Surrogate-model predictions

ML-HSE06 predicts that Ga on Zr's site next to Te on O's site in monoclinic ZrO2 (remark: shallow levels aren't counted) has a +3/+1 ionization level above the VBM of 1.53 eV.

ML-predicted HSE06 predicts that P on Ga's site next to interstitial H in wurtzite GaN in P63mc (remark: shallow levels aren't counted) has a thermodynamic charge transition level (+3/+1) from the valence band of 1.57 eV.

ML-estimated HSE06 gives N at an interstitial site with substitutional Al on the Si site as its nearest neighbour in 4H-SiC (remark: shallow levels aren't counted) a ε(+1/0) above the valence band maximum of 0.53 eV.

ML-predicted HSE06 predicts that a nearest-neighbor pair of a vacant Hf site and Al substituting for Hf in ferroelectric orthorhombic HfO2 (remark: shallow levels aren't counted) has a position of the 0/-1 level above the VBM of 1.27 eV.